formula	space group	case	functional	remark	result
a-Si–Se (55 at.% Si and 45 at.% Se)	-	-	ML-r2SCAN+rVV10	a learned potential made the glass	Young's modulus 36.3 GPa
monoclinic In₈SbTe₈As₃	Pm, No. 6	(102̄) surface plane	ML-r2SCAN+rVV10	-	surface energy σ 0.43 J/m²
amorphous Ba57Si25Ni18 oxide	-	-	ML-r2SCAN+rVV10	a learned potential made the glass	Young's modulus 48.2 GPa
junction between MgS₀.₄₃₇₅Se₀.₄₃₇₅Te₀.₁₂₅ and AlAsSb (37.5% Sb) on a (001) In₀.₅₆₂₅Ga₀.₄₃₇₅As substrate	-	-	ML-HSE06 with spin–orbit coupling	this method failed a lab check	VBO (MgS₀.₄₃₇₅Se₀.₄₃₇₅Te₀.₁₂₅ relative to AlAs₀.₆₂₅Sb₀.₃₇₅) -1.63 eV
monoclinic ScSbO₄	P2/c, No. 13	Sb_Sc + Sc_Sb antisite pair, charge: 0	ML-r2SCAN	-	formation energy of a close antisite pair 1.18 eV
tetragonal Fr₃PtO₄	I4/mmm, No. 139	-	ML-r2SCAN	-	electron effective mass 8.9 m_0
tetragonal Ba₂Pd₃MgBi₄	P4̄m2, No. 115	-	ML-r2SCAN+rVV10	-	formation enthalpy -0.70 eV/atom
rhombohedral GaAgSn₂Au₇	R3m, No. 160	-	ML-HSE06	-	estimated bandgap 0.00 eV